# Approximate values from a learned model for materials that may not exist (not calculations)

| crystal | symmetry | method | formation enthalpy with spin-orbit coupling [eV atom⁻¹] |
|---|---|---|---|
| Pb₃Pd₆Zr₅Ca₇Ba₄K | P6̄m2, No. 187 | ML-r²SCAN | -0.48 |
| AuRbH₄ | C2/c, No. 15 | ML-r²SCAN | -0.16 |
| Cs2TaI9Cl6 | Fm-3m | ML-r²SCAN+rVV10 | -1.01 |
| Pd₄Sr | I4/mmm, No. 139 | ML-r²SCAN | -0.35 |
| SnNiCa | P4/mmm, No. 123 | ML-r²SCAN | -0.46 |
| Pt₄PdSc₅ | P4/mmm, No. 123 | ML-r²SCAN | -1.22 |
| Ba2PtAmO6 | C2/m | ML-r²SCAN | -2.45 |
| BaMg2CoGa | P4/mmm | ML-r²SCAN | -0.11 |
| Al₂ZnPd₉ | P4/mmm, No. 123 | ML-r²SCAN | -0.52 |
| Ca₄BSb | P4/mmm, No. 123 | ML-r²SCAN | -0.40 |
| Mn₂MgSe₄ | Fd3̄m, No. 227 | ML-r²SCAN+rVV10 | -0.91 |
| Cu₃K₄F₁₀ | I4/mmm, No. 139 | ML-r²SCAN+U | -2.48 |
| Ag₁₄In₆Ti₁₅Sb₅ | I4₁32, No. 214 | ML-r²SCAN+rVV10 | -0.20 |
| Cs₂Fr₂H₄S₃O | R3̄m, No. 166 | ML-r²SCAN | -1.05 |
| RhO₅S | Pmm2, No. 25 | ML-r²SCAN | -1.07 |
| Hf3Pd4Bi4 | I-42m | ML-r²SCAN | -0.47 |
| GdFeSeO6 | P-31c | ML-r²SCAN+U | -1.96 |
| Bi₂Mg₄S₉ | P2₁/c, No. 14 | ML-r²SCAN | -0.92 |
| Nb₂Sb₂PPd | Pmmm, No. 47 | ML-r²SCAN | -0.52 |
| LiPdMoW | P2₁/m, No. 11 | ML-r²SCAN | -0.06 |
| SnCo₂Tb | P6₃/mmc, No. 194 | ML-r²SCAN | -0.27 |
| BaPO₃ | Pm3̄m, No. 221 | ML-r²SCAN | -2.60 |
| Co₃MnV₂ | R3̄m, No. 166 | ML-r²SCAN | -0.07 |
| CuAl3Pt2 | Cmmm | ML-r²SCAN | -0.74 |